# Estimates from a network trained on simulations for real and hypothetical materials

Crystal  Space group  System  Method  Remark  Result
HfSc2Ti3N6  Pmmn  (021) surface  ML-DFT-r2SCAN  -  workfunction 2.54 eV
1L MoSSe (Se side down) supported on HfTe₂  -  -  ML-r2SCAN+rVV10 with HSE06 band edges  this method failed a lab check  φ_Bn 1.21 eV
crystalline W3Nb on amorphous HfSiO4  -  -  ML-DFT-r2SCAN  a learned potential made the glass  work of separation with slabs frozen at the interface geometry 2.04 J/m^2
AgCdO₄P  #43  -  ML-DFT-r2SCAN  -  hole mass 4.0 m₀
LiI(110) on top of KNdS₂(10-14)  -  -  ML-r2SCAN+rVV10  this method failed a lab check  W_sep 0.44 J/m^2
AsC₂Li₃  #164  -  ML-DFT-r2SCAN  -  estimated electronic band gap 0.00 eV
BaF₂Ni₃O₆Sc₂  #147  neutral Sc vacancy, Sc-rich  ML-DFT-r2SCAN  -  formation enthalpy 12.10 eV
Ge₂MgP₄Zn  #82  Zn vacancy  ML-DFT-HSE06  further charges may be stable  transition level ε(+/0) measured from the VBM 0.50 eV
I dissolved in W at 600 K  -  -  ML-DFT-r2SCAN  -  free energy of solute segregation to grain boundaries -2.36 eV
AsCl₆Cs₂Rb  #225  -  ML-r2SCAN+rVV10  -  estimated electronic band gap 3.71 eV
Ir(001) coating on KCl(001) (rock salt type)  -  -  ML-r2SCAN+rVV10  this method failed a lab check  W_sep 0.54 J/m^2
SrV₂O₆(001)/Cu₂O(110)  -  -  ML-r2SCAN+rVV10 with HSE06 band edges  -  band offset VBM(SrV₂O₆) − VBM(Cu₂O) -2.95 eV